# ML estimates

Q: What does ML-r2SCAN+rVV10 give for Cs2Hf(S2)F4 (C2)?
A: The G-modulus is 9.7 GPa.

Q: What does ML-r2SCAN+rVV10 give for Sb2Te3 monolayer supported on TiTe2?
A: The work per unit area to rigidly separate the interface is 0.26 J/m^2.

Task: estimate the ML-r2SCAN+rVV10 with HSE06 band edges result for GeSe monolayer supported on Mo(111) (remark: this method failed a lab check).
Answer: n-type Schottky barrier 1.04 eV

Q: What does ML-r2SCAN give for Gd6SnSe2O17 (P4/nmm)?
A: The clamped-ion permittivity ε_∞ computed with the r2SCAN functional is 4.24.